Properties predicted by machine learning for real and hypothetical materials.

Calculations on LiCdAsO<sub>4</sub> in Cmcm with ML-r2SCAN meta-GGA yield an energy of formation of -1.68 eV per atom.
With an ML model of a dielectric-dependent hybrid+SOC, we obtain for the junction between Ca<sub>0.5</sub>Ba<sub>0.5</sub>ZrO<sub>3</sub> and LaScO<sub>3</sub>, coherently strained to (001)-oriented SrZr<sub>0.25</sub>Sn<sub>0.75</sub>O<sub>3</sub> (remark: this method failed a lab check) an electron barrier from the first layer into the second of 1.16 eV.
Calculations on amorphous Se<sub>75</sub>Ge<sub>14</sub>Ga<sub>11</sub> with ML-r²SCAN+D3 (remark: a learned potential made the glass) yield a formation energy of -0.20 eV/atom.
Calculations on Ca<sub>2</sub>GaGeAs in P2<sub>1</sub>/m with ML-r²SCAN+rVV10 yield an estimated band gap of 0.00 eV.
Calculations on the H<sub>i</sub> defect in ordered ZnTe<sub>0.5</sub>Se<sub>0.5</sub> in I-42d (at the allowed chemical potentials that minimize its formation energy) with ML-r²SCAN+rVV10 with HSE06 band edges (remark: further charges may be stable) yield a formation energy with Fermi level in mid gap of 2.18 eV.
With ML-r²SCAN with HSE06 band edges, we obtain for AlGaN<sub>2</sub>(10-10) covered by YRh<sub>5</sub> (remark: this method failed a lab check) an electron barrier of 2.11 eV.
Calculations on the As<sub>Se</sub> defect in ordered Sn<sub>0.5</sub>Si<sub>0.5</sub>Se<sub>2</sub> in I-4 with ML-r²SCAN with HSE06 band edges (remark: further charges may be stable) yield a transition level above valence band (+1/0) of 0.57 eV.
With ML-r2SCAN meta-GGA, we obtain for orthorhombic TmFe3C4 in Cmmm, #65 a bulk modulus of 191 GPa.